monoclinic AsTeO$_{4}$Br [P2$_{1}$, no. 4] | ML-r2SCAN (remark: without LO-TO splitting) | highest zone-center phonon frequency: 880 cm-1